Estimates, from a fitted model

For each compound: ML-estimated second-order elastic constant C44 [GPa]; ML-estimated T_m [K]; ML-estimated bulk modulus [gigapascals]; ML-estimated Debye temperature [K]
Hg2CuSeO5 is 22.4 950 50 210
Mn0.98Mg0.0017Zn0.0083Ca0.01CO3 is 43.6 1300 111 530
Sc2CF2 is 46.5 2000 114 600
Pr2MgPd2 is 25.7 1200 64 200